1. Sc2Ni2P (Immm): ML-r²SCAN bulk resistivity times mean free path along the axis where the product is largest 30 ×10⁻¹⁶ Ω m²
2. Fe4Zn2InSn (Fmmm): ML-r²SCAN bulk resistivity times mean free path along the axis where the product is largest 19 ×10⁻¹⁶ Ω m²
3. Y2FeRh2 (Immm): ML-r²SCAN bulk resistivity times mean free path along the axis where the product is largest 27 ×10⁻¹⁶ Ω m²
4. La12PPb3N4 (P-4m2): ML-r2SCAN+rVV10 bulk resistivity times mean free path along the axis where the product is largest 45 ×10⁻¹⁶ Ω m²
5. Hf10Zn10Fe3Ag2Pd8 (P-3m1): ML-r²SCAN bulk resistivity times mean free path along the axis where the product is largest 37 ×10⁻¹⁶ Ω m²
6. K2Au3 (Immm): ML-r²SCAN bulk resistivity times mean free path along the axis where the product is largest 98 ×10⁻¹⁶ Ω m²
7. Zr2PtAl3 (R-3m): ML-r²SCAN bulk resistivity times mean free path along the axis where the product is largest 21 ×10⁻¹⁶ Ω m²
8. CaZn2NbMg (I-4m2): ML-r²SCAN bulk resistivity times mean free path along the axis where the product is largest 32 ×10⁻¹⁶ Ω m²